A machine-learned model estimated all of the following values to approximate the stated functional; they are not calculations or measurements. Some random noise has been added.

Surrogate HSE06 | a defect pair in zinc-blende CdTe with the Te vacancy next to Au substituting for Cd | binding energy (cost of moving the two defects far apart, all species neutral) | about 1.3 eV
We report the surrogate HSE06 stepwise interstitial binding energy for the defect in germanium made by adding an extra Ta atom between lattice sites to a cluster of four P substituted next to a vacancy (remark: all defects neutral) as 3.45 eV.
For a single Ti interstitial with Au on a host lattice site as its nearest neighbour in silicon, the neutral binding energy (referenced to the two isolated neutral defects, positive if pairing is favoured) at the surrogate HSE06 level of theory is 2.37 eV.
The value we adopt for the surrogate r2SCAN bulk-to-interface segregation energy of the Zr_i defect in the interfacial region of Cr/SiGe(110) (remark: an idealized interface) is -1.79 eV.
Here the neutral-pair binding energy for one Zr atom in an interstitial position as a nearest neighbour of Hf at an interstitial site in Ge is given by surrogate HSE06 as 1.7 eV.
For a single vanadium interstitial placed at the amorphous Hf0.5Zr0.5O1.45N0.36-on-Si(001) interface (remark: an idealized interface; a learned potential made the glass), surrogate r2SCAN gives the interface segregation energy (lowest-energy interface site minus semiconductor bulk site) as -1.04 eV.
In this work, the capture energy (drop in energy on adding one neutral interstitial to the neutral cluster) for an interstitial Cr atom bound to a single Zn3V defect in Ge (Fd-3m) at the surrogate HSE06 level is 1.83 eV.
Surrogate HSE06 | one P atom in place of a host Si atom directly beside the Fe_Ge substitutional defect in SiGe (F-43m) | neutral complex binding energy | about 1.8 eV
Going by surrogate r2SCAN, the bulk-to-interface segregation energy for Ni at an interstitial site at the interface that Si(001) forms with Bi (remark: an idealized interface) should be -0.3 eV.
The short answer is that the surrogate r2SCAN segregation energy (negative when the best interface site is more stable than a site inside the semiconductor) for an interstitial S atom at the plane of contact between Pd3P and SiGe(001) (remark: an idealized interface) is -3.3 eV.
